1. RaTiTeO6 in P-31c: ML-r2SCAN C12 101 GPa
2. Ta4Ti3Pd in Pmmm: ML-r2SCAN C12 140 GPa
3. ScVMoRu in F-43m: ML-r2SCAN C12 130 GPa
4. InNb3O9 in P2_1/m: ML-r2SCAN C12 61 GPa
5. Fe5O2 in C2/c: ML-r2SCAN C12 126 GPa
6. V4Si2As30Se19 in P31m: ML-r2SCAN+rVV10 C12 17 GPa
7. Rb2Sr3Cu15O15 in P31m: ML-r2SCAN C12 61 GPa
8. C7H12O2 in P2_1: ML-r2SCAN+rVV10 C12 7 GPa
9. BeCd2S3 in Imm2: ML-r2SCAN+rVV10 and r2SCAN C12 38 GPa
10. Ag8Ge in I4/mmm: ML-r2SCAN C12 65 GPa
11. LaHfGa6SbO15 in P2_1/c: ML-r2SCAN C12 124 GPa
12. CH6N6F5 in Pnma: ML-r2SCAN+rVV10 C12 15 GPa
13. Mg4PdCu2 in R-3m: ML-r2SCAN C12 50 GPa
14. Yb2Y3SnRu8Au2 in P-4m2: ML-r2SCAN C12 110 GPa
15. Nb2Cu3Ga8 in I-43d: ML-r2SCAN C12 87 GPa
16. Sn2OF2 in C2/m: ML-r2SCAN+rVV10 C12 14 GPa